Surrogate-model predictions

| Crystal | Symmetry | Case | Method | Remark | +1/0 level below the conduction band minimum [eV] |
|---|---|---|---|---|---|
| diamond cubic Si | Fd-3m | extra, interstitial Li atom paired with interstitial Mn | estimated HSE06 | shallow levels aren't counted | 0.19 |